crystal & space group & case & functional & remark & result \\
\hline
N$_{43}$C$_{41}$Si$_{16}$ glass (mass density 2.783 g cm⁻³) & - & - & ML-r2SCAN+rVV10 & a learned potential made the glass & modulus of elasticity 263 GPa \\
I$\bar{4}$2d CuGaSe$_{2}$ (101)/P6$_{3}$mc GaN (11$\bar{2}$0) & - & - & ML-r2SCAN+rVV10 with HSE06 band edges & - & valence-band edge of CuGaSe$_{2}$ above that of GaN 1.20 eV \\
InP/AlAs on In0.75Al0.25As(001) & - & - & ML-HSE06 + SOC & this method failed a lab check & valence-band edge of InP above that of AlAs -0.08 eV \\
Nb$_{2}$Cr$_{3}$Ni & R$\bar{3}$m, #166 & - & ML-r2SCAN & - & elastic shear modulus 83 GPa \\
Re(0001) on CaMoO4(112) (scheelite structure) & - & - & ML-r2SCAN+rVV10 with HSE06 band edges & - & Schottky barrier to the conduction band 0.74 eV \\
AlSbTe$_{12}$As$_{8}$ & Pc, #7 & - & ML-r2SCAN & - & ion-clamped dielectric constant (r²SCAN) 18.3 \\
CsRbCdBr₄ & I4mm & - & ML-HSE06 & - & predicted band-gap energy 3.68 eV \\
Al$_{2}$O$_{3}$/Ta$_{3}$Mg interface & - & - & ML-r2SCAN & a learned potential made the glass; this method failed a lab check & EWF 3.45 eV \\
SrY2O4 & Cmcm & Pr on Sr's site & ML-HSE06 & further charges may be stable; 4f levels left out & E(+1/0) - E$_{VBM}$ 4.66 eV \\
Bi (01$\bar{1}$2)–1L-GaS interface & - & - & ML-r2SCAN+rVV10 & - & unrelaxed work of adhesion 0.27 J/m^2 \\
P/Ge$_{0.28125}$Si$_{0.71875}$ heterojunction on Si(001) & - & - & ML-HSE06 + SOC & this method failed a lab check & valence-band edge of P above that of Si$_{0.71875}$Ge$_{0.28125}$ -0.23 eV \\
gadolinium orthoaluminate & Pnma, #62 & - & ML-r2SCAN & - & ion-clamped dielectric constant (r²SCAN) 4.06 \\
P$\bar{3}$m1 La$_{2}$O$_{2}$S (01$\bar{1}$1)/Pm$\bar{3}$m YPt$_{3}$ (100) stack & - & - & ML-r2SCAN+rVV10 & this method failed a lab check & work of separation (WoS) 1.81 J/m^2 \\
amorphous B73N27 at 1.759 g/cm³ & - & - & ML-r2SCAN+rVV10 & a learned potential made the glass & formation energy -0.26 eV per atom \\
Cs₂UI₅Cl & I4mm & - & ML-HSE06 & - & predicted band-gap energy 2.72 eV \\
GaSb/Mg$_{0.3125}$Cd$_{0.6875}$Se heterojunction on GaSb(001) & - & - & ML-HSE06 + SOC & this method failed a lab check & conduction-band edge of Cd$_{0.6875}$Mg$_{0.3125}$Se above that of GaSb -0.36 eV \\